These calculated values have been blurred a little, so none is exact

anatase TiO2, Hf_Ti–V_Ti complex in charge state -4; approximate HSE06 (remark: The r2SCAN search in 216 sites also met a path whose top is at only about 2.3 eV); migration barrier (within the (1 0 -1) plane) 2.62 eV